Surrogate-model predictions

We ran ML-estimated r2SCAN+rVV10 on the hexagonal Cr$_2$AlC (0001)/hexagonal Ti$_3$Al (0001) interface and found that its W$_{sep}$ is 5.51 J m-2.
When the cubic KTaO$_3$ (100)/tetragonal BaSrTi$_2$O$_6$ (110) [perovskite (100)] interface is calculated with ML-estimated r2SCAN+rVV10, the W$_{sep}$ is 1.19 J m-2.
We ran ML-estimated r2SCAN+rVV10 on the hexagonal LaCu$_2$ (0001)/tetragonal NbIr (101) interface and found that its W$_{sep}$ is 3.25 J m-2.
We ran ML-estimated r2SCAN+rVV10 on the cubic NiAl (110)/hexagonal InGaO$_3$ (11$\bar{2}$0) interface (remark: this method failed a lab check: work of separation) and found that its W$_{sep}$ is 1.77 J m-2.
We ran ML-estimated r2SCAN+rVV10 on the RuO$_2$ (100)–Ta (110) interface (remark: this method has passed no lab check, and failed one on pairs that react) and found that its W$_{sep}$ is 5.25 J m-2.
We ran ML-estimated r2SCAN+rVV10 on the monoclinic TiO (001)/rhombohedral Sr$_2$NI (10$\bar{1}$4) interface (remark: this method failed a lab check: work of separation) and found that its W$_{sep}$ is 1.86 J m-2.
When the PdSi (011)–La (001) interface is calculated with ML-estimated r2SCAN+rVV10 (remark: this method has passed no lab check, and failed one on pairs that react), the W$_{sep}$ is 3.01 J m-2.
We ran ML-estimated r2SCAN+rVV10 on Nb(110) on Ti-ended Ti2SC(0001) (211 MAX structure) (remark: this method has passed no lab check, and failed one on pairs that react) and found that its W$_{sep}$ is 4.22 J m-2.
When the monoclinic InTaO$_4$ (010)/orthorhombic Ag$_2$BaSnS$_4$ (001) interface is calculated with ML-estimated r2SCAN+rVV10, the W$_{sep}$ is 0.61 J m-2.
When the cubic YPt$_2$ (100)/cubic Ge (110) interface is calculated with ML-estimated r2SCAN+rVV10 (remark: this method failed a lab check: work of separation), the W$_{sep}$ is 2.61 J m-2.
We ran ML-estimated r2SCAN+rVV10 on the hexagonal MoN (10$\bar{1}$0)/hexagonal AuSn (10$\bar{1}$0) interface and found that its W$_{sep}$ is 1.57 J m-2.
When the GaN (11$\bar{2}$0)–Sr (001) interface is calculated with ML-estimated r2SCAN+rVV10 (remark: this method failed its lab check), the W$_{sep}$ is 1.58 J m-2.
When the cubic TiN (100)/SiC (100) [F$\bar{4}$3m] interface is calculated with ML-estimated r2SCAN+rVV10 (remark: this method failed a lab check: work of separation), the W$_{sep}$ is 3.03 J m-2.
We ran ML-estimated r2SCAN+rVV10 on the hexagonal ZrTe (10$\bar{1}$1)/trigonal Nd$_2$O$_2$Se (0001) interface (remark: this method failed a lab check: work of separation) and found that its W$_{sep}$ is 1.5 J m-2.
When the Si-terminated W$_5$Si$_3$ (110)–Ce (001) interface is calculated with ML-estimated r2SCAN+rVV10 (remark: this method has passed no lab check, and failed one on pairs that react), the W$_{sep}$ is 2.92 J m-2.
When the tetragonal CuAu (001)/trigonal MgBe$_2$N$_2$ (10$\bar{1}$1) interface is calculated with ML-estimated r2SCAN+rVV10 (remark: this method failed a lab check: work of separation), the W$_{sep}$ is 1.67 J m-2.
When the monoclinic Pt$_6$Si$_5$ (001)/hexagonal CaAgP (0001) interface is calculated with ML-estimated r2SCAN+rVV10 (remark: this method failed a lab check: work of separation), the W$_{sep}$ is 1.63 J m-2.
We ran ML-estimated r2SCAN+rVV10 on the cubic NaBr (100)/cubic RbI (110) interface and found that its W$_{sep}$ is 0.2 J m-2.
We ran ML-estimated r2SCAN+rVV10 on Pna21 LiB3O5(100) on Fm-3m K2Pt(110) and found that its W$_{sep}$ is 1.08 J m-2.
We ran ML-estimated r2SCAN+rVV10 on Ga(010) on NiSi(111) (MnP structure) (remark: this method has passed no lab check, and failed one on pairs that react) and found that its W$_{sep}$ is 2.37 J m-2.
We ran ML-estimated r2SCAN+rVV10 on P63/mmc Tl(10-11) on I4/m Nb4N5(100) and found that its W$_{sep}$ is 1.12 J m-2.
When the tetragonal V$_3$B$_2$ (100)/cubic GaP (110) interface is calculated with ML-estimated r2SCAN+rVV10 (remark: this method failed a lab check: work of separation), the W$_{sep}$ is 3.06 J m-2.
We ran ML-estimated r2SCAN+rVV10 on the monoclinic Ca$_3$V$_2$O$_8$ (11$\bar{2}$)/tetragonal BaCu$_2$O$_2$ (100) interface and found that its W$_{sep}$ is 0.85 J m-2.
When P42/mnm FeF2(001) on R3m Ga3PO7(11-20) is calculated with ML-estimated r2SCAN+rVV10, the W$_{sep}$ is 2.09 J m-2.